| compound | symmetry | functional | plasma frequency [eV] |
|---|---|---|---|
| orthorhombic CoPd$_{2}$Pb$_{2}$Se$_{9}$ | Pmm2 | ML-r2SCAN+rVV10 | 2.2 |
| Pt13Te3 | Fd-3m | ML-r²SCAN | 3.0 |
| NbW4Ir5 | P4/mmm | ML-r²SCAN | 7.1 |
| orthorhombic Ru$_{5}$PdPt$_{6}$ | Cmmm | ML-r²SCAN | 5.3 |
| tetragonal Fe$_{4}$Pt$_{6}$C | I4/mmm | ML-r²SCAN | 3.6 |
| orthorhombic ScRu$_{5}$Ga$_{6}$ | Immm | ML-r²SCAN | 3.4 |
| triclinic ScIn$_{3}$O$_{3}$ | P1 | ML-r²SCAN | 3.3 |
| tetragonal NiCeZn$_{2}$As$_{2}$O$_{2}$ | P4mm | ML-r²SCAN | 2.3 |
| hexagonal Hf$_{6}$CoZn$_{2}$ | P-62m | ML-r²SCAN | 3.3 |
| rhombohedral Mg$_{4}$Ga$_{2}$Si$_{3}$BRh$_{10}$ | R3m | ML-r²SCAN | 3.7 |
| tetragonal ordered Ag$_{7}$In$_{0.5}$Ga$_{0.5}$ | I-42m | ML-r²SCAN | 6.9 |
| hexagonal CaGa$_{2}$ | P6/mmm | ML-r²SCAN | 4.7 |
| VFeRh | Pmma | ML-r²SCAN | 3.8 |
| monoclinic Ba$_{4}$ONF$_{2}$ | P2/m | ML-r²SCAN | 3.2 |
| tetragonal Zn$_{6}$Al | P4/nbm | ML-r²SCAN | 7.8 |
| tetragonal La$_{2}$NiAl$_{10}$ | I4/mmm | ML-r²SCAN | 3.3 |
| orthorhombic Mg$_{32}$Zr$_{4}$Cr$_{7}$N | Pmma | ML-r²SCAN | 2.3 |
| tetragonal Fe$_{4}$NbBi$_{4}$ | I4/m | ML-r²SCAN | 2.9 |
| cubic Ti$_{7}$Ta | Im-3m | ML-r²SCAN | 4.2 |
| rhombohedral NdZr$_{2}$SnSb | R3m | ML-r²SCAN | 2.5 |
| hexagonal Li$_{3}$Co$_{2}$Ga$_{3}$ | P-62m | ML-r²SCAN | 3.6 |
| monoclinic La$_{10}$GaSi$_{5}$ | C2 | ML-r²SCAN | 1.4 |
| rhombohedral Na$_{6}$Ga$_{5}$N | R-3c | ML-r²SCAN | 1.6 |
| orthorhombic Nb$_{5}$VMo$_{6}$ | Immm | ML-r²SCAN | 7.4 |
| Rb3Ga6Ge7As4 | F-43m | ML-r2SCAN+rVV10 | 2.0 |
| tetragonal Mg$_{4}$Ga$_{2}$Ir$_{3}$Ru | P4/mbm | ML-r²SCAN | 4.4 |
| tetragonal Co$_{5}$Ge$_{3}$ | I4/mcm | ML-r²SCAN | 2.4 |
| tetragonal TiCrRh$_{6}$ | P4/mmm | ML-r²SCAN | 4.9 |
| orthorhombic MgZr$_{3}$AlTcPt$_{6}$ | Cmmm | ML-r²SCAN | 3.7 |
| TaMoIr6 | P-6m2 | ML-r²SCAN | 4.8 |
| tetragonal Mg$_{2}$RhPt$_{2}$ | I4/mmm | ML-r²SCAN | 5.5 |
| monoclinic Sc$_{5}$SiO$_{5}$ | C2/m | ML-r²SCAN | 2.5 |